Formula; Space group; System; Functional; Remark; Valence band maximum below the vacuum level [eV]
LaCu3Al4O12; Im-3; (110) surface, from the bulk band edges; ML-r2SCAN meta-GGA; -; 7.13
triclinic C8H11N3O4Zn (010); P-1; from the bulk band edges; ML-HSE06 hybrid DFT; -; 6.85
triclinic Bi1 Ge3 O12 Sr7 (101); P1; from the bulk band edges; ML-HSE06 hybrid DFT; -; 3.44
triclinic Ag4 Cs1 Pr3 Se7 (001); P-1; from the bulk band edges; ML-r2SCAN+rVV10; 4f levels left out; 4.18
orthorhombic As6 Ga2 Mg1 (010); Cmc2_1; from the bulk band edges; ML-HSE06 hybrid DFT; -; 5.05
monoclinic Cd1 Hg2 S4 (101); C2/m; from the bulk band edges; ML-r2SCAN meta-GGA; -; 5.60
NaThAgAs2; P3m1; (10-10) surface, from the bulk band edges; ML-HSE06 hybrid DFT; -; 3.83
Cd2Mn(VO4)(V2O7); P21/c; (001) surface, from the bulk band edges; ML-HSE06 hybrid DFT; -; 7.84